Estimates for ideal, clean interfaces

At the ML-r2SCAN+rVV10 level, pentatantalum trisilicide (110) [I4/mcm] on NbRh$_{3}$(100) [Pm$\bar{3}$m] shows a work of separation of 5.2 J/m².
According to ML-r2SCAN+rVV10, Nb$_{3}$Si$_{2}$(110) [P4/mbm] on PtCoO$_{2}$(0001) [R$\bar{3}$m] has a work of separation of 6.88 J/m².
According to ML-r2SCAN+rVV10, zinc metatitanate (10$\bar{1}$4) with a nickel(001) overlayer (remark: this method failed a lab check: a work of adhesion's change between two substrates) has a work of separation of 1.81 J/m².
At the ML-r2SCAN+rVV10 level, P-6m2 TaN(11-20) on P3121 GaPO4(10-10) (remark: this method failed a lab check: work of separation) shows a work of separation of 1.8 J/m².
According to ML-r2SCAN+rVV10, MgTe$_{2}$O$_{5}$(110) [Pbcn] on lead selenide (100) [Fm$\bar{3}$m] has a work of separation of 0.53 J/m².
At the ML-r2SCAN+rVV10 level, Al-ended aluminum diboride (0001) with a rhenium(0001) overlayer (remark: this method has passed no lab check, and failed one on pairs that react) shows a work of separation of 4.14 J/m².
According to ML-r2SCAN+rVV10, P63/mmc Mo2GaC(0001) on I41md NbAs(001) has a work of separation of 5.06 J/m².
At the ML-r2SCAN+rVV10 level, cobalt monoboride (001) [Pnma] on digallium pentatelluride (100) [I4/m] (remark: this method failed a lab check: work of separation) shows a work of separation of 2.34 J/m².
At the ML-r2SCAN+rVV10 level, cadmium(0001) [P6$_{3}$/mmc] on barium dititanate (001) [C2] (remark: this method failed a lab check: work of separation) shows a work of separation of 0.43 J/m².
According to ML-r2SCAN+rVV10, YPt$_{2}$(110) [Fd$\bar{3}$m] on CuAu$_{3}$(110) [Pm$\bar{3}$m] has a work of separation of 3.31 J/m².
At the ML-r2SCAN+rVV10 level, BaNb$_{4}$O$_{6}$(001) [P4/mmm] on barium calcium tungstate (110) [I4/m] (remark: this method failed a lab check: work of separation) shows a work of separation of 2.66 J/m².
At the ML-r2SCAN+rVV10 level, LuRh$_{2}$(100) [Fd$\bar{3}$m] on KPrO$_{2}$(10$\bar{1}$4) [R$\bar{3}$m] (remark: this method failed a lab check: work of separation) shows a work of separation of 1.3 J/m².
According to ML-r2SCAN+rVV10, LaRu$_{2}$(111) [Fd$\bar{3}$m] on Pd$_{7}$Se$_{2}$(100) [P2$_{1}$/c] has a work of separation of 3.54 J/m².
According to ML-r2SCAN+rVV10, barium orthostannate (001) [I4/mmm] on cuprous chromite (1$\bar{1}$02) [R$\bar{3}$m] has a work of separation of 0.93 J/m².
At the ML-r2SCAN+rVV10 level, strontium(0001) [P6$_{3}$/mmc] on zinc sulfide (110) [F$\bar{4}$3m] (remark: this method failed a lab check: work of separation) shows a work of separation of 1.07 J/m².
At the ML-r2SCAN+rVV10 level, NbRu(101) [P4/mmm] on zinc monoarsenide (010) [Pbca] (remark: this method failed a lab check: work of separation) shows a work of separation of 2.66 J/m².
According to ML-r2SCAN+rVV10, manganese arsenide (10$\bar{1}$1) [P6$_{3}$/mmc] on tungsten disulfide (0001) [P6$_{3}$/mmc] (remark: this method failed a lab check: work of separation) has a work of separation of 0.47 J/m².
At the ML-r2SCAN+rVV10 level, diyttrium carbide (10$\bar{1}$4) [R$\bar{3}$m] on sodium azide (01$\bar{1}$2) [R$\bar{3}$m] (remark: this method failed a lab check: work of separation) shows a work of separation of 0.88 J/m².
At the ML-r2SCAN+rVV10 level, ditantalum nitride (0001) [P$\bar{3}$1m] on strontium titanate (100) [Pm$\bar{3}$m] (remark: this method failed a lab check: work of separation) shows a work of separation of 3.45 J/m².
According to ML-r2SCAN+rVV10, CuAu$_{3}$(100) [Pm$\bar{3}$m] on potassium hydride (100) [Fm$\bar{3}$m] (remark: this method failed a lab check: work of separation) has a work of separation of 1.15 J/m².
According to ML-r2SCAN+rVV10, AlGaN$_{2}$(010) [Pmc2$_{1}$] [wurtzite (10-10)] on neodymium nitride (100) [Fm$\bar{3}$m] has a work of separation of 1.5 J/m².
At the ML-r2SCAN+rVV10 level, Im-3m Ta(100) on Fm-3m NiSi2(111) shows a work of separation of 4.16 J/m².
At the ML-r2SCAN+rVV10 level, Ru$_{5}$Si$_{3}$(100) [Pbam] on molybdenum(110) [Im$\bar{3}$m] shows a work of separation of 5.3 J/m².
According to ML-r2SCAN+rVV10, trinickel silicide (110) [Pm$\bar{3}$m] on CuAu(001) [P4/mmm] has a work of separation of 4.07 J/m².